Estimates, from a fitted model

# ML-estimated elastic constant C11 [GPa]; ML-estimated heat of formation [eV per atom]; ML-estimated bulk modulus [GPa]; ML-estimated thermal conductivity k [W/mK]
Lu6CrSe12 [R-3]: 103, -1.7, 64, 1.14
europium oxyfluoride (EuOF): 210, -3.8, 132, 4.62
Zn<sub>0.74</sub>Fe<sub>0.18</sub>Mg<sub>0.0768</sub>Ca<sub>0.0032</sub>Al<sub>2</sub>O<sub>4</sub>: 291, -3.1, 212, 7.5
AlCoCe: 116, -0.49, 71, 4.71
KCaF3: 111, -3.7, 50, 4.44
rubidium hexabromoplatinate (Rb<sub>2</sub>PtBr<sub>6</sub>): 20.5, -1.2, 13.9, 0.65
Pt<sub>2</sub>AlMn: 228, -0.78, 192, 39.9
Ga0.8C0.2: 142, 0.01, 88, 11.0
Cr<sub>0.98</sub>Fe<sub>0.02</sub>: 349, 0.07, 155, 30.1
Al<sub>4</sub>Na<sub>3</sub>PS<sub>10</sub>: 46.6, -1.2, 25.5, 1.42
ZrC<sub>0.8836</sub>N<sub>0.0564</sub>: 462, -1.1, 222, 27.9
Ga<sub>5</sub>Sr<sub>3</sub>As<sub>7</sub>: 100, -0.77, 55, 2.49
Ba<sub>2</sub>FeAsCoO<sub>3</sub>: 150, -2.0, 80, 2.04
Re<sub>0.96</sub>Ta<sub>0.04</sub>B<sub>2</sub>: 679, -0.45, 363, 74
BiCrGaO<sub>6</sub>: 175, -1.7, 95, 2.41
BiNaCs<sub>2</sub>I<sub>6</sub> [Fm-3m]: 25.3, -1.1, 13.2, 0.281